Estimates for ideal, clean interfaces

[estimated r2SCAN+rVV10] TaAs2(10-1) (C2/m)/Cu2CdSiTe4(001) (I-42m) junction (remark: this method failed a lab check: work of separation): W_sep = 0.61 J/m²
[estimated r2SCAN+rVV10] Pt(110) (Fm-3m)/InSe(0001) (P-6m2) junction (remark: this method failed a lab check: work of separation): W_sep = 1.27 J/m²